ML-r2SCAN+rVV10 predicts that amorphous BCN:H (58 at.% B, 10 at.% C, 6 at.% N and 26 at.% H, density 2.340 g/cm³) (remark: a learned potential made the glass) has a Young's modulus of 323 GPa. ML-DFT (r2SCAN) gives a neutral oxygen vacancy (V_O) in Sc2O (P-3m1) (O-rich regime) a formation energy of 6.50 eV.